Within ML-DFT-r2SCAN, LaCoSi3 (lanthanum cobalt silicide) [Cmmm] is found to have an interband contribution to ε2 at 0.75 eV of 29.5. Within ML-DFT-r2SCAN, Ru2CuGe (ruthenium copper germanide) [Fm-3m] is found to have an interband contribution to ε2 at 0.75 eV of 31.2.